Surrogate-model predictions

Se on As's site next to W on Ga's site in ZB GaAs was studied in surrogate HSE06 (remark: shallow levels aren't counted), where its ε(+1/0) referenced to the valence band edge equals 0.88 eV.

C on Si's site next to Ru on Si's site in 4H-SiC was studied in ML-predicted HSE06, where its complex binding energy with E_F at the conduction band's bottom equals 0.32 eV.